Output of a DFT surrogate.

formula & symmetry & system & functional & energy required to interchange two atoms on nearby lattice sites [eV] \\
\hline
PdRu$_{3}$O$_{8}$ & #71 & Pd–Ru antisite pair, charge: 0 & ML-r2SCAN meta-GGA & 0.13 \\
SnLa$_{2}$O$_{5}$ & #56 & La–Sn antisite pair, charge: 0 & ML-r2SCAN meta-GGA & 2.04 \\
MgPd2Ga & P63/mmc & Pd and Mg on each other's sites, charge: 0 & ML-r2SCAN meta-GGA & 1.30 \\
AuGe & #62 & Au–Ge antisite pair, charge: 0 & ML-r2SCAN meta-GGA & 0.60 \\
Zn$_{9}$Ru$_{2}$Ca$_{3}$ & #71 & Zn–Ca antisite pair, charge: 0 & ML-r2SCAN meta-GGA & 1.47 \\
CoWSi & #62 & Co–Si antisite pair, charge: 0 & ML-r2SCAN meta-GGA & 2.36 \\
orthorhombic indium vanadate & - & In–V antisite pair, charge: 0 & ML-r2SCAN meta-GGA & 3.80 \\
zinc metagermanate (ZnGeO$_{3}$) & #161 & Ge–Zn antisite pair, charge: 0 & ML-r2SCAN meta-GGA & 0.56 \\
HgCd2S3 & Fdd2 & Hg and Cd on each other's sites, charge: 0 & ML-r2SCAN meta-GGA & 0.03 \\
Sc$_{3}$Ge$_{2}$Co$_{3}$ & #63 & Ge–Co antisite pair, charge: 0 & ML-r2SCAN meta-GGA & 1.24 \\
Sc2Ge & I4/mmm & Ge and Sc on each other's sites, charge: 0 & ML-r2SCAN meta-GGA & 3.87 \\
hafnium titanate (HfTiO$_{4}$) & #5 & Hf–Ti antisite pair, charge: 0 & ML-r2SCAN meta-GGA & 0.01 \\
TaSrC$_{2}$ & #62 & Ta–Sr antisite pair, charge: 0 & ML-r2SCAN meta-GGA & 5.08 \\
VNb$_{3}$S$_{6}$ & #182 & Nb–V antisite pair, charge: 0 & ML-r2SCAN meta-GGA & 1.67 \\
Nb$_{2}$Ni$_{4}$Sr & #140 & Ni–Nb antisite pair, charge: 0 & ML-r2SCAN meta-GGA & 1.72 \\
CaMn2As2 & I4/mmm & Ca and Mn on each other's sites, charge: 0 & ML-r2SCAN+rVV10 & 2.35 \\
Au$_{3}$Mo$_{5}$ & #140 & Au–Mo antisite pair, charge: 0 & ML-r2SCAN meta-GGA & 1.02 \\
Rh$_{2}$Ga$_{3}$MnSc$_{3}$ & #189 & Ga–Rh antisite pair, charge: 0 & ML-r2SCAN meta-GGA & 0.70 \\
EuCa$_{3}$N$_{2}$I$_{2}$ & #6 & N–Eu antisite pair, charge: 0 & ML-r2SCAN meta-GGA & 4.40 \\
Pa$_{2}$GeSi$_{5}$ & #123 & Ge–Si antisite pair, charge: 0 & ML-r2SCAN meta-GGA & -0.07 \\
ZnV$_{2}$Ge & #225 & Ge–Zn antisite pair, charge: 0 & ML-r2SCAN meta-GGA & 0.30 \\
Bi$_{3}$AlTa$_{4}$ & #194 & Al–Ta antisite pair, charge: 0 & ML-r2SCAN meta-GGA & 1.48 \\
Ga$_{3}$NiO$_{3}$ & #176 & Ni–O antisite pair, charge: 0 & ML-r2SCAN meta-GGA & 2.84 \\
Ti$_{3}$B$_{2}$C$_{2}$ & #166 & Ti–B antisite pair, charge: 0 & ML-r2SCAN meta-GGA & 7.45 \\